amorphous 75PbO-17ZnO-8WO3 (mol%) | ML-r2SCAN+rVV10 (remark: a learned potential made the glass) | formation energy per atom (E_form) -1.45 eV per atom
amorphous Zr67Si23Al10 oxide | ML-r2SCAN+rVV10 (remark: a learned potential made the glass) | formation energy per atom (E_form) -3.44 eV per atom